Estimated by a model fitted to DFT

We ran estimated HSE06 on gold on the silicon site paired with a Zn_Si substitution in silicon and found that its equilibrium binding energy at the valence band's top is 1.62 eV.
We ran estimated HSE06 on an interstitial Ni atom and the F-on-O substitution side by side in bixbyite In2O3 [Ia-3] and found that its pair binding energy (F_O(+1) + Ni_i(+1) → F_O–Ni_i(+2)) is -0.4 eV.
We ran ML-predicted HSE06 on a complex of Si replacing an O atom and a Sn atom occupying a Ga site in beta-Ga2O3 [C2/m] and found that its defect-pair binding energy for Si_O(-2) + Sn_Ga(+1) → Si_O–Sn_Ga(-1) is 1.41 eV.
We ran ML-estimated HSE06 on the Ta-on-Hf substitution in the first coordination shell of Ni at an interstitial site in monoclinic HfO2 and found that its energy gain upon Ta_Hf(-1) + Ni_i(-1) → Ta_Hf–Ni_i(-2) is 0.43 eV.
When the V_Al defect paired with a single Mo atom replacing Al at nearest-neighbour distance in wurtzite AlN is calculated with estimated HSE06, the binding energy at E_F = mid-gap is 2.61 eV.
We ran surrogate HSE06 on a nearest-neighbor pair of interstitial Be and Sr on the Si site in quartz (SiO2) [P3221] and found that its binding energy of the neutral pair is 8.5 eV.
We ran estimated HSE06 on Al in place of one Si atom paired with Ta replacing a Zr atom in zircon (ZrSiO4) and found that its fixed-charge binding energy (q = 0) is 0.49 eV.
When oxygen in place of one silicon atom next to a Sc_Si substitution in 4H-SiC is calculated with surrogate HSE06, the pair binding energy for a Fermi level at mid-gap is 1.01 eV.